# Properties predicted by machine learning for known or invented materials (not first-principles results)

[an ML model of a learned potential] amorphous Si44Sb10Se46: density = 3.57 g cm⁻³
[an ML model of a learned potential] La-Al-Si-O glass (cation ratio La:Al:Si = 36:34:30): density = 4.15 g cm⁻³